Estimated by a model fitted to DFT

{"formula": "Ba2Nb5O9(001)/FeRh(100)", "xc": "ML-predicted r²SCAN+rVV10", "work of separation [J/m^2]": 3.34}
{"formula": "CrB-structured NbB(111) with an Ir(111) overlayer", "xc": "ML-predicted r²SCAN+rVV10", "remark": "this method has passed no lab check, and failed one on pairs that react", "work of separation [J/m^2]": 5.19}
{"formula": "LaPd3(111)/PdTe2(0001)", "xc": "ML-predicted r²SCAN+rVV10", "work of separation [J/m^2]": 1.82}
{"formula": "Ir2P(100)/AgAlS2(101)", "xc": "ML-predicted r²SCAN+rVV10", "remark": "this method failed a lab check: work of separation", "work of separation [J/m^2]": 2.28}
{"formula": "P4/mmm CuAu(001) on R-3m As(0001)", "xc": "ML-predicted r²SCAN+rVV10", "work of separation [J/m^2]": 1.67}
{"formula": "Hf3Al3C5(0001)/OsP2(010)", "xc": "ML-predicted r²SCAN+rVV10", "remark": "this method failed a lab check: work of separation", "work of separation [J/m^2]": 2.76}
{"formula": "V(100)/Ba2ZnO3(001)", "xc": "ML-predicted r²SCAN+rVV10", "remark": "this method failed a lab check: work of separation", "work of separation [J/m^2]": 1.55}
{"formula": "Ni2In3(0001)/WB2(0001)", "xc": "ML-predicted r²SCAN+rVV10", "work of separation [J/m^2]": 3.19}
{"formula": "B-terminated aluminium diboride-structured ScB2(0001) with a Na(110) overlayer", "xc": "ML-predicted r²SCAN+rVV10", "remark": "this method has passed no lab check, and failed one on pairs that react", "work of separation [J/m^2]": 2.29}
{"formula": "Ag2O(110)/AlAs(110)", "xc": "ML-predicted r²SCAN+rVV10", "work of separation [J/m^2]": 2.21}
{"formula": "Li2AgSb(110)/AgScO2(01-12)", "xc": "ML-predicted r²SCAN+rVV10", "work of separation [J/m^2]": 1.28}
{"formula": "Ba2MgWO6(111)/Ho2O2Se(0001)", "xc": "ML-predicted r²SCAN+rVV10", "work of separation [J/m^2]": 1}